{"compound": "amorphous Si94Mg6 oxynitride with 55% N", "method": "ML-r2SCAN+rVV10", "remark": "a learned potential made the glass", "ρ [g/cc]": 2.79}
{"compound": "Mg2PrTaN4", "space_group": "Pmn21", "method": "ML-DFT-HSE06", "remark": "4f levels left out", "estimated bandgap [eV]": 3.63}
{"compound": "Tl3BeF5", "space_group": "I4/mcm", "method": "ML-DFT-r2SCAN", "effective hole mass [m_0]": 1.54}
{"compound": "SrCa2Ni9", "space_group": "R-3m", "system": "neutral Ca vacancy, calcium chemical potential at its upper limit", "method": "ML-DFT-r2SCAN", "ΔE_f [eV]": 2.18}